La3Sr3Si4 (Amm2, no. 38), (113) slab / ML-r2SCAN / WF: 2.8 eV
film of Ba3Au on a-HfO2 / ML-r2SCAN (remark: a learned potential made the glass) / work of separation with slabs frozen at the interface geometry: 2.2 J m-2
HoLiP4O12 (C2/c, no. 15) / ML-r2SCAN / formation energy: -2.7 eV per atom
potassium(110)/baryte-type barium sulfate (001) interface / ML-r²SCAN+rVV10 (remark: this method failed a lab check) / ideal work of separation (W_sep): 0.2 J m-2
amorphous Hf68Y32 oxynitride with 50% N / ML-r²SCAN+rVV10 (remark: a learned potential made the glass) / formation energy per atom: -2.7 eV per atom
zirconia(110) [Pca21] on top of NbBO4(110) [I41/amd] / ML-r²SCAN+rVV10 with HSE06 band edges / valence band offset Ev(ZrO2) − Ev(NbBO4): 0.2 eV
Ce4NaN5 (C2/m, no. 12), (131) slab / an ML model of the study of adsorption in HSE06 (starting from r²SCAN's structures) / ΔE_ads(CO) at the HSE06 level: -1.5 eV
TiN(001) on CuAlO2(01−12) (delafossite structure) / ML-r²SCAN+rVV10 (remark: this method failed a lab check) / ideal work of separation (W_sep): 1.1 J m-2
Sm2MnWO7 (R-3m) / ML-r2SCAN / average electron effective mass: 2.2 m_0
GaSb/In0.0625Al0.9375As on InP(001) / ML-HSE06 with spin–orbit coupling (remark: this method failed a lab check) / conduction band offset Ec(In0.0625Al0.9375As) − Ec(GaSb): -0.2 eV
V2CrKO7 (P2/c, no. 13) / ML-r2SCAN / average electron effective mass: 6 m_0
Li6Cd2O8 (R3m, no. 160) / ML-HSE06 / estimated energy gap: 1.3 eV
LiBaAs (P4/nmm), As vacancy / ML-HSE06 (remark: further charges may be stable) / trap level Et − Ev (-1/0): 1.6 eV
VTa16Ba7O48 (P-31m, no. 162), (11-21) slab / ML-r2SCAN / surface energy γ: 0.8 J m-2
Ga5RhCo4 (P4/mmm, no. 123), (101) slab / ML-r2SCAN / surface energy γ: 1.9 J m-2
amorphous Si66H22Au12 (density 2.088 g/cm³) / ML-r²SCAN+rVV10 (remark: a learned potential made the glass) / formation energy per atom: 0.1 eV per atom
TlVO3 (Cm) / ML-r²SCAN+U / incompressibility: 32 GPa
Bi10In3Al2S20F5 (C2/c, no. 15) / ML-r2SCAN / estimated energy gap: 1.7 eV
GdKSe4 (P1, no. 1) / ML-r²SCAN+rVV10 / estimated energy gap: 0.8 eV
amorphous 68.4P2O5-24.6CaO-7Y2O3 (mol%) / ML-r²SCAN+rVV10 (remark: a learned potential made the glass) / formation energy per atom: -2.6 eV per atom
Sn2BeBaFr2Br10 (Pm-3m, no. 221) / ML-r²SCAN+rVV10 / effective mass of holes: 0.21 m_0
C12H24Br2FeN24O6 (P-1, no. 2), (100) slab / ML-r²SCAN+rVV10 / ionization potential (IP): 4.8 eV
Rh4Sc5La (P4/mmm, no. 123) / ML-r2SCAN / modulus of rigidity: 42 GPa
film of Si3Sc on a-SiO2 / ML-r2SCAN (remark: a learned potential made the glass) / work of separation with slabs frozen at the interface geometry: 1.1 J m-2